# A fitted model's guesses for real and hypothetical materials

TiTe$_2$(0001) on Bi$_2$Se$_3$O$_{10}$(100), coincidence cell 2
functional: ML-r2SCAN+rVV10
remark: this method failed a lab check
work of separation: 0.18 J/m²

ScRh$_3$(111) on BeO(10$\bar{1}$0)
functional: ML-r2SCAN+rVV10
remark: this method failed a lab check
work of separation: 1.36 J/m²

Ti$_3$AlC$_2$(0001) on NaBr(100)
functional: ML-r2SCAN+rVV10
remark: this method failed a lab check
work of separation: 0.68 J/m²

LaRh(010) on Ge(111)
functional: ML-r2SCAN+rVV10
remark: this method failed a lab check
work of separation: 2.14 J/m²

TlInSe$_2$(100) on MnPS$_3$(001)
functional: ML-r2SCAN+rVV10
remark: this method failed a lab check
work of separation: 0.20 J/m²

Pnma BaH2(100) on R-3m PdCoO2(01-12)
functional: ML-r2SCAN+rVV10
remark: this method failed a lab check
work of separation: 1.69 J/m²

InP(110) on RbTmS$_2$(10$\bar{1}$4)
functional: ML-r2SCAN+rVV10
remark: this method failed a lab check
work of separation: 0.57 J/m²

TiB$_2$(10$\bar{1}$2) on Nb$_5$Se$_4$(110)
functional: ML-r2SCAN+rVV10
remark: this method failed a lab check
work of separation: 2.35 J/m²

Fm-3m Na2Se(111) on Pnnm RuP2(010)
functional: ML-r2SCAN+rVV10
remark: this method failed a lab check
work of separation: 0.36 J/m²

P4/nmm NdOBr(001) on P43212 ZnP2(001)
functional: ML-r2SCAN+rVV10
remark: this method failed a lab check
work of separation: 0.29 J/m²

Ti$_3$Al(10$\bar{1}$0) on CaSb$_2$O$_6$(11$\bar{2}$0)
functional: ML-r2SCAN+rVV10
remark: this method failed a lab check
work of separation: 5.26 J/m²

WB(001) on LaGaO$_3$(001)
functional: ML-r2SCAN+rVV10
remark: this method failed a lab check
work of separation: 1.90 J/m²

Im-3m Na(110) on Fm-3m BaO(100)
functional: ML-r2SCAN+rVV10
remark: this method failed a lab check
work of separation: 0.34 J/m²

Nb$_2$B$_3$(010) on 4H SiC(11$\bar{2}$0)
functional: ML-r2SCAN+rVV10
remark: this method failed a lab check
work of separation: 4.03 J/m²

P42/mnm CoGa3(001) on P63/mmc C(0001)
functional: ML-r2SCAN+rVV10
remark: this method failed a lab check
work of separation: 0.41 J/m²

Y$_2$C(0001) on B$_4$C(010)
functional: ML-r2SCAN+rVV10
remark: this method failed a lab check
work of separation: 3.50 J/m²